| crystal | theory | interface energy [J/m²] |
|---|---|---|
| NiP on Ge(110) | ML-r2SCAN | 1.0 |